# Surrogate-model predictions for materials that may not exist

ML-r²SCAN+rVV10 run on C49 ZrSi2 (010) deposited on tetragonal CuAlS2 (110) (remark: this method failed a lab check) finished: work of separation = 1.74 J/m2
ML-r²SCAN+rVV10 run on cubic CaTe (100) deposited on bcc Na (100) (remark: this method failed a lab check) finished: work of separation = 0.51 J/m2
ML-r²SCAN+rVV10 run on cubic CoSi2 (111) deposited on cubic InAs (110) (remark: this method failed a lab check) finished: work of separation = 1.25 J/m2
ML-r²SCAN+rVV10 run on Ibam SiSe2(110) on Fm-3m TiN(100), fit 2 (remark: this method failed a lab check) finished: work of separation = 0.43 J/m2
ML-r²SCAN+rVV10 run on monoclinic Bi2Se3O10 (11-1) deposited on cubic Fe (100) (remark: this method failed a lab check) finished: work of separation = 2.28 J/m2
ML-r²SCAN+rVV10 run on rhombohedral InSe (0001) deposited on cubic ScAl3 (111) (remark: this method failed a lab check) finished: work of separation = 0.50 J/m2
ML-r²SCAN+rVV10 run on P-3m1 ZrSe2(0001) on I4/mmm TiAl3(101) (remark: this method failed a lab check) finished: work of separation = 1.23 J/m2
ML-r²SCAN+rVV10 run on hexagonal WSe2 (0001) deposited on hexagonal K3Bi (0001) (remark: this method failed a lab check) finished: work of separation = 0.36 J/m2